Surrogate-model predictions for known or invented materials (not first-principles results):

When Ba2STe (space group P4/nmm) (at 300 K) is calculated with ML-r2SCAN+rVV10, the lattice contribution to thermal conductivity in the isotopically pure limit is 4 W/m·K.
When a Si dopant on a Ga site in ScGa$_{7}$N$_{8}$ (space group Cm, no. 8) is calculated with ML-HSE (remark: further charges may be stable), the (+1/0) charge transition level above the VBM is 3.4 eV.
We ran ML-r²SCAN on MgBe2Te3 (space group Cc) and found that its hole effective mass is 0.6 mₑ.
When Cs$_{2}$K$_{9}$Er$_{2}$Tl$_{3}$S$_{13}$ (space group P$\bar{1}$, no. 2) is calculated with ML-r2SCAN+rVV10, the formation energy is -1.4 eV per atom.